We used a machine-learned model to estimate what the named method would give for every value below; these are not calculations or measurements. Some random noise has been added.

Using ML-estimated r2SCAN, we find that the segregation energy (best interface site versus semiconductor bulk, negative values favour pile-up) for the Ir (fcc)/Si(001) interface with As occupying one Si site (remark: an idealized interface) is -1.05 eV.
When Y on Ge's site next to interstitial Na in zinc-blende SiGe (F-43m, an ordered alloy) is treated with ML-estimated HSE06, the binding energy of the complex (energy released on pairing) for neutral pair from neutral constituents is 1.83 eV.
Here the minimum segregation energy (interface minus semiconductor interior, at the most favourable site) for Pt at an interstitial site at the interface of YZn on SiGe(001) (remark: an idealized interface) is given by ML-estimated r2SCAN as -2.3 eV.
The ML-estimated HSE06 number for the trapping energy (energy released when the neutral cluster binds one more neutral interstitial) of an extra Nb atom between lattice sites trapped by a cluster of four Te substituted next to a vacancy in diamond-cubic Ge (Fd-3m) is about 0.98 eV.
Going by ML-estimated HSE06, the binding energy (positive if they attract) (between neutral defects) for Hf on Si's site next to Re on Ge's site in zinc-blende SiGe (F-43m, an ordered alloy) should be 1.5 eV.
For the total complex binding energy (summed formation energies of the neutral constituents minus that of the neutral cluster) for a vacancy decorated with one Be and three C on adjacent substitutional sites in Si, the ML-estimated HSE06 value is about 2.8 eV.
System: the Sb$_{\mathrm{Ge}}$-Ta$_{\mathrm{i}}$ complex in zinc-blende Si$_{0.5}$Ge$_{0.5}$ (an ordered alloy); functional: ML-estimated HSE06; binding energy (positive if they attract) (between neutral defects): about 0.4 eV.
For a system consisting of the a-Y₀.₆B₀.₄O₁.₅/Si(001) heterointerface hosting one Ga atom in place of a host Si atom (remark: an idealized interface; a learned potential made the glass), the ML-estimated r2SCAN segregation energy per atom (most stable interface position minus a position inside the semiconductor) is 0.1 eV.
